A fitted model's guesses for materials that may not exist (not first-principles results):

[ML-r2SCAN+rVV10] In2SrSe2S2 (F222, #22): effective mass (holes) = 0.91 m_0
[ML-DFT (r2SCAN)] ScAuBaTe2S (Cmcm, #63): effective mass (holes) = 0.39 m_0
[ML-DFT (r2SCAN)] ordered Cd0.25Zn0.75S (P-43m, #215): effective mass (holes) = 0.87 m_0
[ML-DFT (r2SCAN)] CoBaIO6 (P312, #149): effective mass (holes) = 13.1 m_0
[ML-DFT (r2SCAN)] Pr2O2S (I4/mmm): effective mass (holes) = 0.95 m_0
[ML-r2SCAN+rVV10] Al2Zn2PN5 (P1, #1): effective mass (holes) = 1.43 m_0
[ML-DFT (r2SCAN)] K4O5N2 (Ccce, #68): effective mass (holes) = 2.85 m_0
[ML-r2SCAN+rVV10] LaCuPI (R-3m): effective mass (holes) = 2.10 m_0
[ML-r2SCAN+rVV10] PbRb2CsBr5 (Immm, #71): effective mass (holes) = 0.46 m_0
[ML-r2SCAN+U] IrCrAlO6 (P42nm, #102): effective mass (holes) = 2.31 m_0
[ML-r2SCAN+rVV10] ordered NaSn0.5Ge0.5Br3 (R3, #146): effective mass (holes) = 0.69 m_0
[ML-DFT (r2SCAN)] CaSc4Ge2O10(OH)2 (Cc): effective mass (holes) = 8.4 m_0
[ML-r2SCAN+rVV10] NpLiK2Cl6 (Fm-3m, #225): effective mass (holes) = 15.6 m_0
[ML-r2SCAN+rVV10] (NH4)2CuCl4·2H2O (P42/mnm, #136): effective mass (holes) = 4.2 m_0
[ML-r2SCAN+rVV10, without spin-orbit coupling, averaged at 300 K, over all directions] SnGa3LaS7 (P21/c, #14): direction-averaged hole mass = 2.34 m_0
[ML-r2SCAN+U] V2ZrLaGe2O8 (Cc, #9): effective mass (holes) = 6.1 m_0
[ML-r2SCAN+rVV10] TiRb2TeSe2 (C2/m, #12): effective mass (holes) = 1.29 m_0
[ML-DFT (r2SCAN)] SrCaZn2As3 (C2/m): effective mass (holes) = 0.43 m_0
[ML-DFT (r2SCAN)] KYSe2O6 (Pnma, #62): effective mass (holes) = 2.57 m_0
[ML-DFT (r2SCAN)] KErS2O8 (P-3m1): effective mass (holes) = 5.6 m_0
[ML-r2SCAN, without spin-orbit coupling, averaged at 300 K, over all directions] In2GeS (I-42d, #122): direction-averaged hole mass = 0.72 m_0
[ML-DFT (r2SCAN)] RhBiSr2O6 (C2/m, #12): effective mass (holes) = 2.03 m_0
[ML-r2SCAN+rVV10] HfBa2Se4 (P21/m, #11): effective mass (holes) = 1.06 m_0
[ML-DFT (r2SCAN)] BiCu3O4 (P-1): effective mass (holes) = 2.81 m_0